Crystal	Space group	Case	Functional	Result
MnSeO₃	P1, No. 1	at a temperature of 300 K	ML-r2SCAN+U	monoisotopic lattice thermal conductivity 1.5 W/(m K)
PaTa2Ga3O12	C2/c	temperature: 300	ML-r2SCAN	isotope-pure κph at room temperature, averaged over directions (BTE, r2SCAN) 6 W/(m K)
LiZnP	P4/nmm	at 300 K	ML-r2SCAN	monoisotopic lattice thermal conductivity 4 W/(m K)
Hg₃P₅	C2/m, No. 12	temperature: 300	ML-r2SCAN	isotope-pure κph at room temperature, averaged over directions (BTE, r2SCAN) 1.3 W/(m K)
Be₂SnO₄	P4₃22, No. 95	-	ML-r2SCAN	isotope-pure κph at room temperature, averaged over directions (BTE, r2SCAN) 15 W/(m K)
Bi₅O₄(SeO₃)₂Br₃	C2/m, No. 12	at a temperature of 300 K	ML-r2SCAN	monoisotopic lattice thermal conductivity 0.8 W/(m K)
BaSrMgP₂	Cmc2₁, No. 36	at a temperature of 300 K	ML-r2SCAN+rVV10	monoisotopic lattice thermal conductivity 2.9 W/(m K)
Lu₆In₅CrO₁₈	Cm, No. 8	at a temperature of 300 K	ML-r2SCAN	monoisotopic lattice thermal conductivity 8 W/(m K)
CsMgAlP₂	P2/m, No. 10	temperature: 300	ML-r2SCAN	isotope-pure κph at room temperature, averaged over directions (BTE, r2SCAN) 4 W/(m K)
Sr2Co3O8	P-1	at 300 K	ML-r2SCAN+U	monoisotopic lattice thermal conductivity 13 W/(m K)
NdScAl6O12	P-4m2	temperature: 300	ML-r2SCAN	isotope-pure κph at room temperature, averaged over directions (BTE, r2SCAN) 9 W/(m K)
BaMgF₄	C2/c, No. 15	-	ML-r2SCAN+rVV10	isotope-pure κph at room temperature, averaged over directions (BTE, r2SCAN) 1.9 W/(m K)
Rb₂Zr(BO₃)₂	R-3m, No. 166	at a temperature of 300 K	ML-r2SCAN	monoisotopic lattice thermal conductivity 2.8 W/(m K)
KAg₂VO₄	C2/c, No. 15	-	ML-r2SCAN	isotope-pure κph at room temperature, averaged over directions (BTE, r2SCAN) 0.8 W/(m K)
PrTlAsRhS3O3	P-1	at 300 K	ML-r2SCAN	monoisotopic lattice thermal conductivity 0.8 W/(m K)
BaCaMnO4	P-1	at 300 K	ML-r2SCAN+U	monoisotopic lattice thermal conductivity 2.5 W/(m K)